Rough figures, taken from calculations and perturbed at random

We ran approximate hybrid DFT (HSE06) on S on O's site next to interstitial Cu in monoclinic HfO2 (P21/c) (remark: a level of S_O–Cu_i may be missing) and found that its binding energy (positive if they attract) (S_O(0) + Cu_i(+2) → S_O–Cu_i(+2)) is 0.6 eV.
We ran approximate hybrid DFT (HSE06) on a Ga vacancy paired with Al incorporated on the Ga sublattice in wurtzite gallium mononitride and found that its binding energy (positive if they attract) (Al_Ga(0) + v_Ga(0) → Al_Ga–v_Ga(0)) is 0.04 eV.
When a lattice vacancy paired with a substitutional Ge impurity in carbon (C) (Fd-3m, cubic) is calculated with approximate hybrid DFT (HSE06), the binding energy (positive if they attract) (Fermi level at mid-gap) is 6.06 eV.
We ran approximate hybrid DFT (HSE06) on N on O's site next to interstitial Li in β-Ga2O3 (C2/m) and found that its binding energy (positive if they attract) (between neutral defects) is 2.6 eV.
We ran approximate hybrid DFT (HSE06) on Be on Al's site next to Zn on Al's site in wurtzite AlN (P63mc) and found that its binding energy (positive if they attract) (Be_Al(0) + Zn_Al(-1) → Be_Al–Zn_Al(-1)) is 0.13 eV.
We ran approximate hybrid DFT (HSE06) on Cl incorporated on the Te sublattice paired with Cl incorporated on the Te sublattice in zincblende zinc telluride (remark: the host may rearrange around Cl_Te–Cl_Te(0)) and found that its binding energy (positive if they attract) (between neutral defects) is 1.64 eV.
When an O vacancy paired with Cl incorporated on the O sublattice in red copper oxide (Cu2O) (Pn-3m, cubic) is calculated with approximate hybrid DFT (HSE06), the binding energy (positive if they attract) (between neutral defects) is 0.87 eV.
We ran approximate hybrid DFT (HSE06) on Sn incorporated on the Zn sublattice paired with F incorporated on the O sublattice in wurtzite zinc monoxide (P6_3mc, hexagonal) and found that its binding energy (positive if they attract) (F_O(+1) + Sn_Zn(+1) + e⁻ → F_O–Sn_Zn(+1)) is 0.79 eV.
We ran approximate hybrid DFT (HSE06) on an In vacancy paired with W incorporated on the In sublattice in cubic diindium trioxide and found that its binding energy (positive if they attract) (Fermi level at mid-gap) is 1.36 eV.
We ran approximate hybrid DFT (HSE06) on an Al vacancy paired with F incorporated on the O sublattice in θ-aluminum(III) oxide (remark: v_Al(-3) may not be converged) and found that its binding energy (positive if they attract) (F_O(+1) + v_Al(-3) → F_O–v_Al(-2)) is 2.27 eV.
When a substitutional Zn impurity paired with a substitutional Sn impurity in c-elemental silicon is calculated with approximate hybrid DFT (HSE06), the binding energy (positive if they attract) (Sn_Si(0) + Zn_Si(-2) → Sn_Si–Zn_Si(-2)) is 0.09 eV.
When Ge on Si's site next to S on O's site in alpha-quartz SiO2 (P3221) is calculated with approximate hybrid DFT (HSE06), the binding energy (positive if they attract) (Ge_Si(0) + S_O(+1) → Ge_Si–S_O(+1)) is 0.55 eV.
We ran approximate hybrid DFT (HSE06) on a Sc vacancy paired with Zr incorporated on the Sc sublattice in bixbyite scandium sesquioxide (remark: the host may rearrange around Zr_Sc–v_Sc(+1)) and found that its binding energy (positive if they attract) (Zr_Sc(+1) + v_Sc(0) → Zr_Sc–v_Sc(+1)) is -0.07 eV.
We ran approximate hybrid DFT (HSE06) on H at an interstitial site paired with an O vacancy in sinoite (disilicon dinitride oxide) and found that its binding energy (positive if they attract) (Fermi level at the conduction band's bottom) is -0.46 eV.
When Sc incorporated on the Zr sublattice paired with Al incorporated on the Zr sublattice in monoclinic zirconium(IV) oxide is calculated with approximate hybrid DFT (HSE06), the binding energy (positive if they attract) (Al_Zr(-1) + Sc_Zr(-1) → Al_Zr–Sc_Zr(-2)) is -0.07 eV.
We ran approximate hybrid DFT (HSE06) on Sc incorporated on the Ti sublattice paired with Na incorporated on the Sr sublattice in antiferrodistortive strontium titanium trioxide (remark: sensitive to the host's soft mode; the perfect host can distort, which the reference lacks; the host may rearrange around Na_Sr–Sc_Ti(0)) and found that its binding energy (positive if they attract) (Fermi level at the host's own trapped hole's level) is 0.58 eV.
We ran approximate hybrid DFT (HSE06) on Si on In's site next to Si on In's site in CuAu-I ordered InGaAs2 (P-4m2) (an ordered alloy) and found that its binding energy (positive if they attract) (Fermi level at the valence band's top) is -0.63 eV.
When H at an interstitial site paired with Al incorporated on the Ti sublattice in rutile (titanium(IV) oxide) is calculated with approximate hybrid DFT (HSE06) (remark: sensitive to the host's soft mode), the binding energy (positive if they attract) (Al_Ti(-1) + H_i(+1) → Al_Ti–H_i(0)) is -0.17 eV.
We ran approximate hybrid DFT (HSE06) on Mg incorporated on the Hf sublattice paired with La incorporated on the Hf sublattice in hafnium zirconate (HfZrO4) (Pc, monoclinic) (modeled as an ordered alloy) (remark: the host may rearrange around Mg_Hf(0)) and found that its binding energy (positive if they attract) (La_Hf(-1) + Mg_Hf(0) → La_Hf–Mg_Hf(-1)) is 1.46 eV.
When antisite Si on the N sublattice paired with antisite Si on the N sublattice in β-trisilicon tetranitride is calculated with approximate hybrid DFT (HSE06) (remark: Si_N–Si_N(-4) may not be converged; some electrons of Si_N–Si_N(-4) may be the host's own), the binding energy (positive if they attract) (Si_N(-1) + Si_N(-1) + 2 e⁻ → Si_N–Si_N(-4)) is 1.56 eV.